Values estimated by a neural network (not simulated directly).

CaZnSeS (P3m1) by ML-r2SCAN+rVV10 => vibrational Helmholtz free energy at 600 K -159 meV/atom
AgHg2InSe4 (I-42m) by ML-r2SCAN+rVV10 => vibrational Helmholtz free energy at 600 K -249 meV/atom
Sr3Y10Ga2O21 (P-1) by ML-r2SCAN+rVV10 => vibrational Helmholtz free energy at 600 K -63 meV/atom
Cd3Se4Zn (P-43m) by ML-r2SCAN+rVV10 => vibrational Helmholtz free energy at 600 K -207 meV/atom
CaF4KLi (F-43m) by ML-r2SCAN => vibrational Helmholtz free energy at 600 K -102 meV/atom
cadmium indium sulfide (CdIn2S4) (P-42m) by ML-r2SCAN+rVV10 => vibrational Helmholtz free energy at 600 K -155 meV/atom
Al10Ir5Pd6Zn9 (Fd-3m) by ML-r2SCAN => vibrational Helmholtz free energy at 600 K -146 meV/atom
BaLa2O4 (Pnma) by ML-r2SCAN => vibrational Helmholtz free energy at 600 K -124 meV/atom